{"formula": "BaHfH6", "sg": "P2/c", "case": "(11-1) surface", "xc": "ML-r²SCAN+rVV10", "surface energy [J/m²]": 0.54}
{"formula": "Sr2Ca3Sb4", "sg": "P2_1/c", "xc": "ML-r²SCAN+rVV10", "mean lattice thermal conductivity with one isotope of each element at 300 K by the Boltzmann equation in r2SCAN [W/(m K)]": 1.63}
{"formula": "VO[BO2(OH)2](1-10)", "sg": "P-1", "xc": "ML-r²SCAN+U+rVV10", "ionization potential [eV]": 7.64}
{"formula": "K0.5Na0.5Ta0.75Nb0.25O3–Sr0.5Pb0.5Sn0.75Ge0.25O3 heterointerface grown on SrTiO3(001)", "xc": "an ML model of a dielectric-dependent hybrid+SOC", "remark": "this method failed a lab check", "hole barrier from the first layer into the second [eV]": -0.85}
{"formula": "bilayer LuAsO4", "xc": "ML-r²SCAN+rVV10", "remark": "this method failed a lab check", "work of separation [J/m²]": 0.394}
{"formula": "In0.125Ga0.875As0.8125P0.1875–GaAs0.0625P0.875Sb0.0625 heterointerface grown on GaP(001)", "xc": "ML-HSE06+SOC", "remark": "this method failed a lab check", "hole barrier from the first layer into the second [eV]": 0.35}
{"formula": "a-Ge41Te48Se11 (at.%)", "xc": "ML-r²SCAN+rVV10", "remark": "a learned potential made the glass", "formation energy [eV/atom]": 0.02}
{"formula": "Sr3PtTi2O9(0001)", "sg": "P-3c1", "xc": "ML-r²SCAN", "surface energy [J/m²]": 1.36}
{"formula": "ordered Cd0.8Zn0.2Se", "sg": "I-4", "case": "temperature: 300", "xc": "ML-r²SCAN", "mean lattice thermal conductivity with one isotope of each element at 300 K by the Boltzmann equation in r2SCAN [W/(m K)]": 5.2}
{"formula": "InGaAs (In fraction 0.875)–InPSb (Sb fraction 0.3125) heterointerface grown on InAs(001)", "xc": "ML-HSE06+SOC", "remark": "this method failed a lab check", "electron barrier from the first layer into the second [eV]": 0.40}
{"formula": "Ga5Ag2Te3PS4", "sg": "P2_1/m", "xc": "ML-r²SCAN", "bulk modulus [GPa]": 39.3}
{"formula": "PdCoO2(01-12) (R-3m) on a NdNbO4(010) (C2/c) substrate", "xc": "ML-r²SCAN+rVV10 with HSE06 band edges", "remark": "this method failed a lab check; 4f levels left out", "electron barrier [eV]": 1.62}